Surrogate-model predictions

* orthorhombic Ta3N5(110)/kesterite Cu2ZnSnS4(100): ML-r²SCAN+rVV10 W_sep 0.86 J/m^2
* NaCl-type HoS(100)/rhombohedral Ba3As2O8(01-12): ML-r²SCAN+rVV10 (remark: this method failed a lab check: work of separation) W_sep 0.98 J/m^2
* β-W(111)/AlB2-type YSi2(11-20): ML-r²SCAN+rVV10 W_sep 4.29 J/m^2
* body-centered tetragonal In(101)/cubic RbCl(100): ML-r²SCAN+rVV10 (remark: this method failed a lab check: work of separation) W_sep 0.26 J/m^2
* P63/mcm Ti5Si3(10-10) on P63/mmc Pt2B(0001): ML-r²SCAN+rVV10 W_sep 4.76 J/m^2
* R-3m Pt3Te4(0001) on P63/mcm Sc5Si3(0001): ML-r²SCAN+rVV10 W_sep 1.78 J/m^2
* cubic LaP(100)/cubic HfO2(111): ML-r²SCAN+rVV10 W_sep 0.74 J/m^2
* P6/mmm BaAg5(10-10) on P63/mmc Dy(10-10): ML-r²SCAN+rVV10 W_sep 2.23 J/m^2
* Ni(001) on YSi(111) (CrB structure): ML-r²SCAN+rVV10 (remark: this method has passed no lab check, and failed one on pairs that react) W_sep 3.55 J/m^2
* perovskite NdRhO3(100)/cubic AlP(110): ML-r²SCAN+rVV10 W_sep 2.44 J/m^2
* tetragonal FePt(001)/monoclinic Ta2Se3(10-1): ML-r²SCAN+rVV10 W_sep 2.05 J/m^2
* Pd(111) on top of M′-fergusonite-structured YTaO4(010): ML-r²SCAN+rVV10 (remark: this method failed a lab check: a work of adhesion's change between two substrates) W_sep 0.82 J/m^2
* tetragonal Ta3B2(100)/antifluorite Ir2P(110): ML-r²SCAN+rVV10 W_sep 4.87 J/m^2
* hexagonal Zr5Al3C(10-10)/Chevrel-phase Mo3Te4(11-20): ML-r²SCAN+rVV10 W_sep 1.71 J/m^2
* cubic Co2MnSi(110)/α-Ta(110): ML-r²SCAN+rVV10 W_sep 4.96 J/m^2
* I4/mmm Y2BiO2(101) on Cmcm NbB(111): ML-r²SCAN+rVV10 W_sep 1.88 J/m^2
* WC-type ZrTe(10-11)/cubic Li2Se(110): ML-r²SCAN+rVV10 (remark: this method failed a lab check: work of separation) W_sep 0.81 J/m^2
* cubic HfRu(111)/trigonal CaZn2P2(0001): ML-r²SCAN+rVV10 (remark: this method failed a lab check: work of separation) W_sep 2.94 J/m^2
* P63/mmc NiAs(10-10) on Fm-3m SrF2(111): ML-r²SCAN+rVV10 (remark: this method failed a lab check: work of separation) W_sep 0.23 J/m^2
* P-3m1 Sb2Te(0001) on P21/c Pd7Se2(001): ML-r²SCAN+rVV10 W_sep 1.55 J/m^2
* P63/mmc ScTe(10-13) on P-3m1 CaZn2As2(0001): ML-r²SCAN+rVV10 (remark: this method failed a lab check: work of separation) W_sep 1.27 J/m^2
* tetragonal Ir3Si(110)/tetragonal TlSe(100): ML-r²SCAN+rVV10 (remark: this method failed a lab check: work of separation) W_sep 2.55 J/m^2
* cubic BaS(100)/cubic RuSi(100): ML-r²SCAN+rVV10 W_sep 1.62 J/m^2
* cubic SrF2(110)/cubic MgRh2O4(100): ML-r²SCAN+rVV10 W_sep 1.1 J/m^2